{"compound": "ordered Ca0.5Sr1.5Cu", "space_group": "Pmc21, #26", "method": "ML-DFT-r2SCAN", "interband ε2 (5 eV)": 2.32}
{"compound": "TiMgCu4In2", "space_group": "P4/mmm", "method": "ML-DFT-r2SCAN", "absorption of a small sphere in water (700 to 1350 nm) [μm²/μm³]": 4.80}